crystal  symmetry  system  theory  remark  result
GeSn (Sn fraction 0.125)/GeSn (Sn fraction 0.09375) interface, pseudomorphic on GaP(001)  -  -  ML-HSE06 + SOC  this method failed a lab check  conduction-band edge of the second layer above that of the first layer 0.0 eV
SiGe (Ge fraction 0.71875)/SiGe (Ge fraction 0.625) interface, pseudomorphic on Si0.75Ge0.25(110)  -  -  ML-HSE06 + SOC  this method failed a lab check  conduction-band edge of the second layer above that of the first layer 0.0 eV
MoO3(100) deposited on NdS2(100)  -  -  ML-r²SCAN+rVV10  this method failed a lab check  work per unit area to separate the interface into two free surfaces 0.6 J m⁻²
cubic ZrSi3N4  #221  N vacancy hopping, path: the easiest  ML-r²SCAN on a learned potential's paths  -  activation energy for migration 1.6 eV